{"compound": "film of Ru (0001) on ZrO2-ended BaZrO3 (001)", "method": "ML-r2SCAN+rVV10", "interfacial separation [angstrom]": 2.2}